Estimates for ideal, clean interfaces

When CoGe(001)/BaSb2O6(11-20) is calculated with ML-predicted r2SCAN+rVV10 (remark: this method failed a lab check: work of separation), the work of separation W_sep is 1.73 J m⁻².
We ran ML-predicted r2SCAN+rVV10 on Cmc21 Ag2GeS3(100) on I41/amd GdVO4(100) and found that its work of separation W_sep is 0.34 J m⁻².
We ran ML-predicted r2SCAN+rVV10 on Pt2Si(100)/hexagonal ZnS(10-10) [4H polytype] (remark: this method failed a lab check: work of separation) and found that its work of separation W_sep is 1.25 J m⁻².
When CuAl(10-1)/AlTi4N3(0001) is calculated with ML-predicted r2SCAN+rVV10, the work of separation W_sep is 3.95 J m⁻².
We ran ML-predicted r2SCAN+rVV10 on Ti3O(0001)/TaN(10-10) (P-62m) and found that its work of separation W_sep is 6.36 J m⁻².
When Rh(100)/BaNbO3(100) is calculated with ML-predicted r2SCAN+rVV10, the work of separation W_sep is 2.91 J m⁻².
When LuMg(110)/Sn(101) is calculated with ML-predicted r2SCAN+rVV10, the work of separation W_sep is 2.13 J m⁻².
We ran ML-predicted r2SCAN+rVV10 on Ta(100)/RuSb2(101) (remark: this method failed a lab check: work of separation) and found that its work of separation W_sep is 3.53 J m⁻².